# Learned estimates of DFT results for materials that may not exist (not first-principles results)

[ML-r²SCAN+rVV10 with HSE06 band edges] LuIr2 (111) (Fd-3m) contact on ZnSnSb2 (110) (I-42d) (remark: this method failed a lab check): n-type Schottky barrier height = 0.3 eV
[ML-r²SCAN+rVV10 with HSE06 band edges] P6/mmm YCu5(10-10) on P63mc PbI2(0001) [4H polytype] (remark: this method failed a lab check): n-type Schottky barrier height = 0.0 eV
[ML-r²SCAN+rVV10 with HSE06 band edges] Fm-3m NbN(100) on P-3m1 CaCd2As2(0001) (remark: this method failed a lab check): n-type Schottky barrier height = 0.3 eV
[ML-r²SCAN+rVV10 with HSE06 band edges] CoGa (110) (Pm-3m) contact on Y2SiO5 (20-1) (C2/c) (remark: this method failed a lab check): n-type Schottky barrier height = 2.8 eV
[ML-r²SCAN+rVV10 with HSE06 band edges] Co2Si (001) (Pnma) contact on Bi2O2Te (101) (I4/mmm) (remark: this method failed a lab check): n-type Schottky barrier height = -0.5 eV
[ML-r²SCAN+rVV10 with HSE06 band edges] Co2MnGa (100) (Fm-3m) contact on ZnGa2S4 (100) (I-4) (remark: this method failed a lab check): n-type Schottky barrier height = 1.8 eV
[ML-r²SCAN+rVV10 with HSE06 band edges] Hf3Al3C5 (0001) (P6_3/mmc) contact on La2O2Se (103) (I4/mmm) (remark: this method failed a lab check): n-type Schottky barrier height = 0.9 eV
[ML-r²SCAN+rVV10 with HSE06 band edges] Fm-3m TiN(100) on F-43m InAs(110) (remark: this method failed a lab check): n-type Schottky barrier height = -0.3 eV
[ML-r²SCAN+rVV10 with HSE06 band edges] Ag (111) (Fm-3m) contact on LuGaN2 (010) (Pmc2_1) [wurtzite (10-10)] (remark: this method failed a lab check): n-type Schottky barrier height = 1.6 eV
[ML-r²SCAN+rVV10 with HSE06 band edges] Pd (111) (Fm-3m) contact on Rb2SnCl6 (111) (Fm-3m) (remark: this method failed a lab check): n-type Schottky barrier height = 0.4 eV
[ML-r²SCAN+rVV10 with HSE06 band edges] Ti2N (110) (P4_2/mnm) contact on Bi2Te2Se (0001) (R-3m) (remark: this method failed a lab check): n-type Schottky barrier height = -0.6 eV
[ML-r²SCAN+rVV10 with HSE06 band edges] Hf2S (10-12) (P6_3/mmc) contact on TlBiS2 (0001) (R-3m) (remark: this method failed a lab check): n-type Schottky barrier height = -0.4 eV
[ML-r²SCAN+rVV10 with HSE06 band edges] Cmmm Nb5B6(010) on Pnma SrSnO3(001) (remark: this method failed a lab check): n-type Schottky barrier height = -0.1 eV
[ML-r²SCAN+rVV10 with HSE06 band edges] Im-3m Ta(100) on C2/m SrBi2O4(100) (remark: this method failed a lab check): n-type Schottky barrier height = 0.4 eV
[ML-r²SCAN+rVV10 with HSE06 band edges] P63/mmc Zr(10-10) on I-43d Sc4C3(110) (remark: this method failed a lab check): n-type Schottky barrier height = 0.6 eV
[ML-r²SCAN+rVV10 with HSE06 band edges] PaAs (100) (Fm-3m) contact on MgS (100) (Fm-3m) (remark: this method failed a lab check): n-type Schottky barrier height = 0.9 eV